At the ML-HSE06+SOC level, the Mg$_{0.6875}$Hg$_{0.3125}$Se/GaSb$_{0.75}$As$_{0.25}$ interface, coherently strained to (001)-oriented GaSb (remark: this method failed a lab check) shows a hole barrier from the first layer into the second of -1.54 eV.
According to ML-HSE06+SOC, the Mg$_{0.75}$Zn$_{0.25}$S/Al$_{0.6875}$In$_{0.3125}$P interface, coherently strained to (001)-oriented GaAs (remark: this method failed a lab check) has a hole barrier from the first layer into the second of -1.57 eV.
According to ML-HSE06+SOC, the GaSb$_{0.625}$As$_{0.375}$/Ge interface, coherently strained to (110)-oriented Si$_{0.5}$Ge$_{0.5}$ (remark: this method failed a lab check) has a hole barrier from the first layer into the second of 0.20 eV.
At the ML-HSE06+SOC level, the GaP$_{0.3125}$As$_{0.6875}$/Ge$_{0.4375}$Si$_{0.5625}$ interface, coherently strained to (001)-oriented Si (remark: this method failed a lab check) shows a hole barrier from the first layer into the second of -0.12 eV.
At the ML-HSE06+SOC level, In0.3125Ga0.6875As0.4375P0.5625/Ge0.875Sn0.125 on Si0.75Ge0.25(110) (remark: this method failed a lab check) shows a hole barrier from the first layer into the second of -1.02 eV.
At the ML-HSE06+SOC level, the Ge$_{0.3125}$Si$_{0.6875}$/Al$_{0.9375}$Ga$_{0.0625}$As$_{0.3125}$Sb$_{0.6875}$ interface, coherently strained to (110)-oriented GaAs (remark: this method failed a lab check) shows a hole barrier from the first layer into the second of -0.34 eV.
According to ML-HSE06+SOC, the Al$_{0.4375}$Ga$_{0.5625}$As$_{0.6875}$P$_{0.3125}$/GaAs interface, coherently strained to (001)-oriented InP (remark: this method failed a lab check) has a hole barrier from the first layer into the second of -0.30 eV.
According to ML-HSE06+SOC, the Ga$_{0.1875}$In$_{0.8125}$P/Al$_{0.75}$Ga$_{0.25}$As$_{0.1875}$Sb$_{0.8125}$ interface, coherently strained to (001)-oriented GaP$_{0.3125}$Sb$_{0.6875}$ (remark: this method failed a lab check) has a hole barrier from the first layer into the second of -0.74 eV.
At the ML-HSE06+SOC level, Al0.375Ga0.625As0.4375P0.5625/GaAs on GaAs(001) (remark: this method failed a lab check) shows a hole barrier from the first layer into the second of -0.39 eV.
According to ML-HSE06+SOC, the Ga$_{0.5}$In$_{0.5}$As/Ga$_{0.1875}$Al$_{0.8125}$Sb interface, coherently strained to (001)-oriented InP (remark: this method failed a lab check) has a hole barrier from the first layer into the second of -0.51 eV.
At the ML-HSE06+SOC level, the Sn$_{0.03125}$Si$_{0.96875}$/Ge$_{0.0625}$Si$_{0.9375}$ interface, coherently strained to (001)-oriented Ge (remark: this method failed a lab check) shows a hole barrier from the first layer into the second of 0.00 eV.
According to ML-HSE06+SOC, the MgSe$_{0.8125}$S$_{0.1875}$/Hg$_{0.125}$Zn$_{0.875}$S$_{0.6875}$Se$_{0.3125}$ interface, coherently strained to (001)-oriented GaAs (remark: this method failed a lab check) has a hole barrier from the first layer into the second of -0.63 eV.
According to ML-HSE06+SOC, the In$_{0.8125}$Ga$_{0.1875}$As$_{0.5625}$P$_{0.4375}$/In$_{0.5}$Al$_{0.375}$Ga$_{0.125}$P interface, coherently strained to (001)-oriented In$_{0.375}$Al$_{0.625}$As (remark: this method failed a lab check) has a hole barrier from the first layer into the second of 0.43 eV.
At the ML-HSE06+SOC level, the Ge$_{0.75}$Si$_{0.25}$/Mg$_{0.75}$Cd$_{0.25}$S interface, coherently strained to (110)-oriented Ge (remark: this method failed a lab check) shows a hole barrier from the first layer into the second of 2.50 eV.
At the ML-HSE06+SOC level, the AlSb$_{0.1875}$P$_{0.8125}$/Al$_{0.75}$In$_{0.25}$As interface, coherently strained to (110)-oriented In$_{0.25}$Ga$_{0.75}$As (remark: this method failed a lab check) shows a hole barrier from the first layer into the second of 0.02 eV.
At the ML-HSE06+SOC level, the Ge$_{0.875}$Si$_{0.125}$/Ge interface, coherently strained to (001)-oriented GaAs (remark: this method failed a lab check) shows a hole barrier from the first layer into the second of -0.11 eV.
According to ML-HSE06+SOC, the InP$_{0.1875}$As$_{0.8125}$/Al$_{0.75}$In$_{0.25}$Sb interface, coherently strained to (001)-oriented Al$_{0.875}$Ga$_{0.125}$Sb (remark: this method failed a lab check) has a hole barrier from the first layer into the second of -0.33 eV.
According to ML-HSE06+SOC, Si0.03125Ge0.96875/ZnSe0.5625Te0.4375 on Ge(001) (remark: this method failed a lab check) has a hole barrier from the first layer into the second of 0.84 eV.
At the ML-HSE06+SOC level, the ZnTe$_{0.4375}$S$_{0.5625}$/Ga$_{0.5625}$In$_{0.4375}$As interface, coherently strained to (001)-oriented GaAs (remark: this method failed a lab check) shows a hole barrier from the first layer into the second of -0.59 eV.
At the ML-HSE06+SOC level, the Ga$_{0.5625}$Al$_{0.4375}$Sb/CdSe interface, coherently strained to (001)-oriented InP (remark: this method failed a lab check) shows a hole barrier from the first layer into the second of 1.46 eV.
According to ML-HSE06+SOC, the Ga$_{0.4375}$In$_{0.5625}$As/AlSb$_{0.25}$As$_{0.75}$ interface, coherently strained to (001)-oriented In$_{0.5}$Al$_{0.5}$As (remark: this method failed a lab check) has a hole barrier from the first layer into the second of 0.19 eV.
At the ML-HSE06+SOC level, InAs/InAs0.375P0.625 on GaSb(001) (remark: this method failed a lab check) shows a hole barrier from the first layer into the second of 0.13 eV.
According to ML-HSE06+SOC, the Al$_{0.875}$In$_{0.125}$As/InP interface, coherently strained to (001)-oriented Al$_{0.375}$Ga$_{0.625}$As (remark: this method failed a lab check) has a hole barrier from the first layer into the second of -0.11 eV.
At the ML-HSE06+SOC level, the InP$_{0.9375}$As$_{0.0625}$/In$_{0.1875}$Al$_{0.8125}$As$_{0.6875}$Sb$_{0.3125}$ interface, coherently strained to (001)-oriented InP (remark: this method failed a lab check) shows a hole barrier from the first layer into the second of -0.37 eV.
According to ML-HSE06+SOC, the Al$_{0.375}$Ga$_{0.625}$As$_{0.8125}$Sb$_{0.1875}$/Ga$_{0.75}$Al$_{0.25}$As interface, coherently strained to (001)-oriented GaAs (remark: this method failed a lab check) has a hole barrier from the first layer into the second of 0.27 eV.
According to ML-HSE06+SOC, the Cd$_{0.8125}$Zn$_{0.1875}$Se/Ga$_{0.125}$In$_{0.875}$P interface, coherently strained to (001)-oriented Al$_{0.125}$Ga$_{0.875}$P (remark: this method failed a lab check) has a hole barrier from the first layer into the second of -0.28 eV.
At the ML-HSE06+SOC level, the In$_{0.6875}$Ga$_{0.3125}$As$_{0.5625}$P$_{0.4375}$/Ga$_{0.5625}$Al$_{0.4375}$As interface, coherently strained to (001)-oriented InAs$_{0.156}$P$_{0.844}$ (remark: this method failed a lab check) shows a hole barrier from the first layer into the second of -0.10 eV.
At the ML-HSE06+SOC level, the In$_{0.6875}$Ga$_{0.3125}$As$_{0.75}$P$_{0.25}$/Al$_{0.625}$Ga$_{0.375}$As$_{0.375}$Sb$_{0.625}$ interface, coherently strained to (001)-oriented In$_{0.625}$Al$_{0.375}$P (remark: this method failed a lab check) shows a hole barrier from the first layer into the second of -0.42 eV.
According to ML-HSE06+SOC, InP/In0.1875Al0.3125Ga0.5As on In0.25Ga0.75As(001) (remark: this method failed a lab check) has a hole barrier from the first layer into the second of -0.22 eV.
At the ML-HSE06+SOC level, Al0.8125Ga0.1875As0.625P0.375/Al0.375Ga0.625As on GaAs(001) (remark: this method failed a lab check) shows a hole barrier from the first layer into the second of -0.39 eV.
According to ML-HSE06+SOC, InP/GaAs0.3125Sb0.6875 on InP(001) (remark: this method failed a lab check) has a hole barrier from the first layer into the second of -1.00 eV.
At the ML-HSE06+SOC level, GaAs/AlAs0.5Sb0.5 on GaAs0.0625Sb0.9375(001) (remark: this method failed a lab check) shows a hole barrier from the first layer into the second of 0.34 eV.